Rough figures, taken from calculations and perturbed at random.

Our approximate HSE06 estimate of the transition level below conduction band (+1/-1) for Sb on Si's site next to interstitial O in zinc-blende SiGe (F-43m, an ordered alloy) is 0.2 eV.
For the binding energy (positive if they attract) (F_O(+1) + Hf_Al(0) → F_O–Hf_Al(+1)) for the F_O-Hf_Al associate in sapphire (aluminum(III) oxide), the approximate HSE06 value is 0.57 eV.
The segregation energy (from the interior of Si) that approximate r2SCAN assigns to the Si0.5Ge0.5/Si(110) heterojunction with B on an interfacial Ge or Si site (areal density 1.19 × 10¹⁴ cm⁻²) (remark: the alloy is an ordered stand-in) is about -0.17 eV.
The approximate r²SCAN (VASP, on a learned potential's structure, coarse mesh) value of the segregation energy per defect for Σ9(221) Cu with C_i at GB sites 2 and 3 plus C_Cu at the loose GB site is -0.7 eV.
In the case of a F_O center in θ-aluminum(III) oxide (C2/m), the metastable transition level below conduction band (0/-1) from approximate HSE06 is 0.5 eV.
Using approximate LDA (VASP, on a learned potential's structure), we find that the segregation energy per defect for the Ru (11-22) grain boundary with S at interstitial site 1 is about -0.78 eV.
The entry for interstitial Ru diffusion in lanthanum sesquioxide (La2O3) (P-3m1, hexagonal, q=+2) (remark: If the spin changes on the way, to 2 unpaired electrons, the barrier in r2SCAN could be as low as 2.71 eV; If the spin changes on the way, to 2 unpaired electrons, the barrier in HSE06 could be as low as 2.69 eV) records the approximate r2SCAN migration barrier (within the (0 0 1) plane) as about 3.23 eV.
For the binding energy (positive if they attract) (Fermi level at the conduction band's bottom) for the Sn_Ga-Vac_Ga associate in indium gallium zinc oxide (InGaZnO4) (P2/m, modeled as an ordered alloy) (remark: v_Ga can rearrange into a lower defect), the approximate HSE06 value is about 1.5 eV.
In approximate r²SCAN+rVV10 with HSE06 band edges, the conduction offset (film less substrate) associated with P-3m1 ZrS2(0001) on Pnma CuSbS2(001) is about -0.18 eV.
For the Si0.75Ge0.25/Si(001) heterojunction with As on an interfacial Ge or Si site (areal density 1.69 × 10¹⁴ cm⁻²) (remark: the alloy is an ordered stand-in), the segregation energy (from the interior of Si) expected from approximate HSE06 is -0.01 eV.
With exchange and correlation described by approximate r²SCAN with HSE06 band edges, the hole barrier for Sn/CdTe(001) (remark: this method failed a lab check: a barrier's change between two contacts on one III–V crystal; this method failed a lab check: a barrier's change between two nitrides or other such compounds on Si or Ge) is about 1.4 eV.
Next is interstitial Ni diffusion in germanium(IV) oxide (GeO2) (P42/mnm, rutile, q=+2, unpaired electrons: 2) (remark: By the program's test, r2SCAN's top is a crossing of two electronic states, and not a smooth saddle), where approximate r2SCAN puts the upper bound on the migration barrier (in all three dimensions) at 2.54 eV.
Evaluating the work of separation for R3m BaTiO3(11-20) on P63/mmc CaIn2P2(10-10) with approximate r²SCAN+rVV10 gives about 0.58 J/m².
